Q: What does ML-r²SCAN+rVV10 give for Fm-3m NdSb(100) on Fm-3m VH2(110), fit 4 (remark: this method failed a lab check)?
A: The interfacial work of separation is 1.40 J m⁻².

Q: What does ML-hybrid DFT (HSE06) give for Mn replacing Sc in AsO4Sc in #141 (remark: further charges may be stable)?
A: The (0/-1) CTL above the VBM is 2.09 eV.

Q: What does ML-r²SCAN+rVV10 give for the BN(100) (F-43m)/InGa3N4(010) (Cm) [wurtzite (11-20)] interface (remark: this method failed a lab check)?
A: The interfacial work of separation is 2.84 J m⁻².

Task: estimate the ML-DFT (r2SCAN) result for Y16Zn8Si21Pt3 in I4.
Answer: shear modulus G 61 GPa

Q: What does ML-r²SCAN+rVV10 give for Sb2Te3 monolayer contacted by IrO2(110)?
A: The unrelaxed separation energy per unit area is 1.44 J m⁻².

Task: estimate the ML-r²SCAN+rVV10 result for amorphous (Al2O3)0.37(HfO2)0.342(ZrO2)0.288 (remark: a learned potential made the glass).
Answer: formation energy E_f -3.46 eV atom⁻¹

Q: What does ML-DFT (r2SCAN) give for crystalline Ta3ZrN4 on amorphous HfO2 with 4.5 O/nm² between them (remark: a learned potential made the glass)?
A: The unrelaxed interfacial separation energy per unit area is 4.75 J m⁻².

Q: What does ML-DFT (r2SCAN) give for the sulfur–uranium anti-site defect pair in Ce4S10U in #87 (charge: 0)?
A: The close anti-site pair energy is 4.83 eV.

Task: estimate the ML-hybrid DFT (HSE06) result for Ba2F11Fe2Li in #139.
Answer: predicted band gap 5.23 eV

Task: estimate the ML-r²SCAN+rVV10 result for BH6KO2 in #82.
Answer: shear modulus G 8.3 GPa

Task: estimate the ML-r²SCAN+rVV10 result for NdRbTe2 in #166.
Answer: electron effective mass m* 0.49 m₀

Q: What does ML-DFT (r2SCAN) give for a Cd3O7V2Zr6(101) slab in #1?
A: The surface formation energy is 1.30 J m⁻².

Task: estimate the ML model of a dielectric-dependent hybrid with spin–orbit coupling result for the junction between Ag0.5K0.5TaO3 and BaTiO3 grown on Ba0.5Pb0.5HfO3(001) (remark: this method failed a lab check).
Answer: barrier height for holes going from K0.5Ag0.5TaO3 to BaTiO3 -0.08 eV

Task: estimate the ML model of the study of a defect (r²SCAN, against HSE06's band edges) result for Fe on Mo's site in MoO3 in P21/c (remark: further charges may be stable).
Answer: formation energy of the defect with the Fermi level at mid-gap, under growth conditions that favour it 3.45 eV

Task: estimate the ML-r²SCAN+rVV10 with HSE06 band edges result for R-3m Sr3V2O8(0001) on Pnma SnSe(100).
Answer: barrier height for holes going from Sr3V2O8 to SnSe -2.19 eV

Task: estimate the ML-DFT (r2SCAN) result for C13H10O3 in #2.
Answer: static dielectric constant ε0 4.10

Task: estimate the ML-DFT (r2SCAN) result for BaMoO9Sr3 in #2.
Answer: electronic part of the relative permittivity (εel) 3.88

Q: What does ML-r²SCAN+rVV10 give for Cl3Ga2I3Na2 in #14?
A: The incompressibility is 12.8 GPa.

Task: estimate the ML-r²SCAN with hybrid band edges result for a 4H-SiC channel with an Er0.7Hf0.3O1.65 dielectric (remark: a learned potential made the glass; this method failed a lab check; 4f levels left out).
Answer: conduction-band offset ΔEc (Er0.7Hf0.3O1.65 minus 4H-SiC) 0.25 eV

Q: What does ML-r²SCAN+rVV10 give for the Cu3Ge(100) (Pmmn)/CaS(100) (Fm-3m) interface (remark: this method failed a lab check)?
A: The interfacial work of separation is 0.69 J m⁻².

Task: estimate the ML-evGW0 result for Ge2HgO5 in #15.
Answer: predicted band gap 3.39 eV

Task: estimate the ML model of a dielectric-dependent hybrid with spin–orbit coupling result for the junction between β-Ga2O3 and β-Ga1.75Al0.25O3 grown on β-Al1.5In0.25Ga0.25O3(010) (remark: this method failed a lab check).
Answer: barrier height for electrons going from β-Ga2O3 to β-Al0.25Ga1.75O3 0.25 eV

Q: What does ML-r²SCAN+rVV10 with HSE06 band edges give for SrS(100) (Fm-3m) on top of Mg3NF3(100) (Pm-3m)?
A: The barrier height for holes going from SrS to Mg3NF3 is 0.63 eV.

Task: estimate the ML model of a learned potential result for amorphous As oxynitride with 17% N.
Answer: volumetric mass density 3.87 g/cc